Task: estimate the ML-hybrid DFT (HSE06) result for NaYNiWO₆ (No. 11).
Answer: electronic permittivity 4.23

Q: What does ML-hybrid DFT (HSE06) give for the lithium magnesium titanium oxide Li₂MgTiO₄ (No. 10)?
A: The electronic permittivity is 3.85.

Q: What does ML-r2SCANh give for K₃LaNp₂Te₂As₄ (No. 7)?
A: The electronic permittivity is 8.6.

Q: What does ML-DFT (r2SCAN) give for the strontium silver hydride SrAg₆H₈ (No. 148)?
A: The electronic permittivity is 6.64.

Q: What does ML-DFT (r2SCAN) give for Pb₂NbO₂(SeO₃)₂Br (No. 42)?
A: The electronic permittivity is 4.70.

Task: estimate the ML-hybrid DFT (HSE06) result for NiMoF6 (Aem2).
Answer: electronic permittivity 2.55

Q: What does ML-DFT (r2SCAN) give for Ba₃ClF₅ (No. 129)?
A: The electronic permittivity by r2SCAN is 2.52.

Q: What does ML-hybrid DFT (HSE06) give for In3TeAuSe2S4 (R-3)?
A: The electronic permittivity is 9.5.

Task: estimate the ML-DFT (r2SCAN) result for As2PbO6 (Cmcm).
Answer: electronic permittivity by r2SCAN 4.02

Task: estimate the ML-hybrid DFT (HSE06) result for C4H8Br3MnN (Cmc21).
Answer: electronic permittivity 2.89

Task: estimate the ML-DFT (r2SCAN) result for MnSc2Se4 (Fd-3m).
Answer: electronic permittivity by r2SCAN 7.45

Task: estimate the ML-r2SCAN and HSE06 result for Ba₂Na₂MnIr₂S₂₂ (No. 12).
Answer: electronic permittivity 6.10

Q: What does ML-hybrid DFT (HSE06) give for SnTa2O6 (Pmn21)?
A: The electronic permittivity is 5.13.

Q: What does ML-DFT (r2SCAN) give for CaZn₃(CO₃)₄ (No. 155)?
A: The electronic permittivity by r2SCAN is 3.04.

Q: What does ML-DFT (r2SCAN) give for Li₄Zr₂Cd₃AsO₁₂ (No. 2)?
A: The electronic permittivity by r2SCAN is 4.63.

Q: What does ML-hybrid DFT (HSE06) give for CaYReRuO7 (Pm)?
A: The electronic permittivity is 7.56.

Task: estimate the ML-DFT (r2SCAN) result for GdSn23O47F (Amm2).
Answer: electronic permittivity by r2SCAN 4.23

Q: What does ML-DFT (r2SCAN) give for the sodium copper niobium sulfide Na₂CuNbS₄ (No. 70)?
A: The electronic permittivity by r2SCAN is 4.60.

Q: What does ML-r2SCAN and r2SCAN+rVV10 give for the magnesium beryllium telluride MgBeTe₂ (No. 31)?
A: The electronic permittivity is 6.01.

Q: What does ML-HSE06, on the structure from r2SCAN+U give for the plutonium tungsten oxide PuWO₆ (No. 87)?
A: The electronic permittivity is 4.90.

Q: What does ML-DFT (r2SCAN) give for SiAs₂S₄ (No. 5)?
A: The electronic permittivity by r2SCAN is 5.73.

Task: estimate the ML-hybrid DFT (HSE06) result for Sc4In6Ge5O25 (C2/c).
Answer: electronic permittivity 3.71

Q: What does ML-DFT (r2SCAN) give for aluminum antimonate (No. 82)?
A: The electronic permittivity by r2SCAN is 2.34.

Task: estimate the ML-DFT (r2SCAN) result for the silver scandium zirconium selenide AgScZrSe₄ (No. 74).
Answer: electronic permittivity 10.0